Estimated by a model fitted to DFT

Formula  Theory  Work per unit area to separate the interface into two free surfaces [J/m^2]
Pna21 ZnGeN2(100) on Pna21 MgSiN2(100)  ML-estimated r²SCAN+rVV10  4.39